Within ML-r²SCAN+rVV10, amorphous C₀.₆₆Si₀.₂₆N₀.₀₈ (density 2.340 g/cm³) (remark: a learned potential made the glass) is found to have a formation energy of 0.36 eV atom⁻¹.

amorphous SiBiOxNy (Si:Bi = 57:43, O:N = 58:42) was studied in ML-r²SCAN with HSE06's shift (remark: a learned potential made the glass; this method failed a lab check), where its predicted optical band gap Eg from the Tauc plot equals 3.25 eV.

GeIr₂O₇ (space group #20) was studied in ML-r2SCAN, where its heat of formation equals -1.05 eV atom⁻¹.

Within ML-r2SCAN, Ni₅P₂ (space group #72) is found to have a plasma energy of 3.41 eV.

Within ML-r²SCAN+rVV10, F-43m ZnSe(110) on Fm-3m KF(100) (remark: this method failed a lab check) is found to have a work of separation of 0.22 J/m2.

Within ML-r²SCAN with HSE06 band edges, a ZrVSi contact to GaN(0001) (remark: this method failed a lab check) is found to have an Ec − EF at the interface of 0.50 eV.

Cu₃RhSe₄ (space group #31) was studied in ML-r2SCAN, where its predicted energy band gap equals 0.00 eV.

Within an ML model of a learned potential, amorphous Ga57O23Ta12Ti8 oxide is found to have a density (d) of 4.73 g cm⁻³.

The neutral P vacancy in In₇AlP₈ (space group #216) (P-rich growth conditions) was studied in ML-r²SCAN+rVV10, where its defect formation energy equals 3.00 eV.

Y₂FeAgC (space group #123) was studied in ML-r2SCAN, where its plasma energy equals 2.85 eV.

CoSn₂F₆ (space group #15) was studied in ML-HSE06, where its predicted energy band gap equals 4.25 eV.

a VB contact to Ge(001) was studied in ML-r²SCAN with HSE06 band edges (remark: this method failed a lab check), where its Ec − EF at the interface equals 0.60 eV.

Within ML-r2SCAN, Y₃MgSn₂ (space group #131) is found to have a G-modulus of 38.3 GPa.

Na₄SO₅ (space group #14) (temperature: 300) was studied in ML-r2SCAN, where its κL (avg., isotopically pure, 300 K, r2SCAN-BTE) equals 1.65 W m⁻¹ K⁻¹.

Within ML-r2SCAN, PbCu2GeSe4 (space group Ama2) is found to have an electron effective mass m* of 0.47 m0.

Within ML-HSE06, K₂VSe₃ (space group #12) is found to have a predicted energy band gap of 1.97 eV.

Within ML-HSE06 on a learned potential's paths, Ti migration by the interstitial mechanism in TiMoF8 (space group Cmmm) (charge: 2, path: the easiest) is found to have a migration energy ΔEm of 1.53 eV.

a ScAg contact to GaN(10-10) was studied in ML-r²SCAN with HSE06 band edges (remark: this method failed a lab check), where its Ec − EF at the interface equals 0.61 eV.

cubic Yb(110)/cubic PbS(100) was studied in ML-r²SCAN+rVV10 (remark: this method failed a lab check), where its work of separation equals 1.87 J/m2.

RuMo4Te11O48 (space group P-1) was studied in ML-r²SCANh, where its heat of formation equals -1.17 eV atom⁻¹.

Within ML-HSE06 + SOC, an In₀.₈₁₂₅Al₀.₁₈₇₅As₀.₁₈₇₅P₀.₈₁₂₅/In₀.₆₈₇₅Al₀.₂₅Ga₀.₀₆₂₅As₀.₉₃₇₅P₀.₀₆₂₅ heterostructure on a (001) GaAs substrate (remark: this method failed a lab check) is found to have a valence band lineup (In₀.₈₁₂₅Al₀.₁₈₇₅As₀.₁₈₇₅P₀.₈₁₂₅ measured from In₀.₆₈₇₅Al₀.₂₅Ga₀.₀₆₂₅As₀.₉₃₇₅P₀.₀₆₂₅) of -0.40 eV.

P213 PdGa(100) on Fm-3m BaO(100) was studied in ML-r²SCAN+rVV10 with HSE06 band edges (remark: this method failed a lab check), where its Ec − EF at the interface equals 0.94 eV.

hexagonal TaB₂(10-11)/tetragonal ZnGeAs₂(110) was studied in ML-r²SCAN+rVV10 (remark: this method failed a lab check), where its work of separation equals 1.37 J/m2.

bilayer CoBi2O3Br2 was studied in ML-r²SCAN+rVV10 (remark: this method failed a lab check), where its work of separation equals 0.312 J/m2.